ML-r²SCAN+rVV10 predicts that monolayer PtTe2 on 1T-TaSe2 has an unrelaxed separation energy per unit area of 0.31 J/m^2.
ML-r²SCAN predicts that a dilute Sb solute in Ag in Fm-3m has an E$_{sol}$ relative to the pure solute element of 0.23 eV.
ML-HSE06 + spin-orbit coupling predicts that the In$_{0.125}$Ga$_{0.875}$As$_{0.1875}$Sb$_{0.8125}$/AlAs$_{0.0625}$Sb$_{0.9375}$ interface, coherently strained to (001)-oriented In$_{0.0625}$Ga$_{0.9375}$Sb (remark: this method failed a lab check) has a conduction band lineup (AlAs$_{0.0625}$Sb$_{0.9375}$ measured from In$_{0.125}$Ga$_{0.875}$As$_{0.1875}$Sb$_{0.8125}$) of 0.76 eV.
ML-r²SCAN+rVV10 gives 31.6Ga$_2$O$_3$·59.2TiO$_2$·9.2SrO glass (remark: a learned potential made the glass) a Young's modulus of 106 GPa.
ML-r²SCAN with HSE06's shift predicts that Al$_{0.77}$Y$_{0.17}$Ge$_{0.06}$O$_{0.797}$N$_{0.489}$ glass (remark: a learned potential made the glass; this method failed a lab check) has a predicted Tauc-plot optical bandgap of 4.29 eV.
ML-RPBE predicts that a (1 1 0)-oriented surface of TiMoCoMg in F$\bar{4}$3m, cubic has a ΔE_N (RPBE) of -1.87 eV.
ML-r²SCAN predicts that B$_7$AsO$_{12}$ in P2$_1$/c, monoclinic has a bulk modulus B$_0$ of 16.8 GPa.
an ML model of a learned potential gives Ga$_9$Ge$_{25}$Se$_5$S$_{61}$ glass a specific mass of 2.81 g/cm3.
ML-r²SCAN+U predicts that ZnVTeF$_5$ in P$\bar{1}$, triclinic has a bulk modulus B$_0$ of 21.7 GPa.
ML-r²SCAN gives CaV2O6 in Pnma (at 300 K) a lattice thermal conductivity κ$_{pure}$ of isotopically pure material of 4.2 W m-1 K-1.
ML-r²SCAN+rVV10 with HSE06 band edges predicts that the $\mathrm{Y_{S}}$ defect in Na$_4$MoWS$_8$ in P$\bar{4}$2m, tetragonal (in the growth that favours it most) (remark: further charges may be stable) has a formation energy ΔE$_f$ with the Fermi level at the center of the bandgap of 3.87 eV.
ML-r²SCAN gives Ni$_3$Si in contact with Al$_2$O$_3$, with 2 interfacial O atoms per nm² (remark: a learned potential made the glass; this method failed a lab check) a gate electrode EWF of 4.82 eV.
ML-r²SCAN predicts that YCa$_4$Ru$_5$ in P4/mmm, tetragonal has a bulk modulus B$_0$ of 69 GPa.
ML-r²SCAN+rVV10 with HSE06 band edges predicts that the $\mathrm{Te_{Zn}}$ defect in Zn$_5$TeSe$_4$ in Pnma, orthorhombic (remark: further charges may be stable) has a (0/1+) defect level above the top of the valence band of 0.59 eV.
ML-r²SCAN+rVV10 gives 80HfO$_2$·9CaO·6SiO$_2$·5ZrO$_2$ glass (remark: a learned potential made the glass) a gravimetric density of 8.36 g/cm3.
ML-r²SCAN+rVV10 predicts that ML α-In$_2$Se$_3$ (octahedral In down)/TaS$_2$ has an unrelaxed separation energy per unit area of 0.26 J/m^2.